Machine-learning estimates, not calculations

Compound	Space group	System	Theory	Remark	Result
alpha-quartz silica	-	(As_Si + B_Si) complex	estimated HSE06	shallow levels aren't counted	transition level above valence band (+1/0) 0.73 eV
monoclinic hafnium oxide	P21/c	(Cu_i + Cu_i) complex	ML-HSE06	shallow levels aren't counted	transition level above valence band (+3/+2) 2.18 eV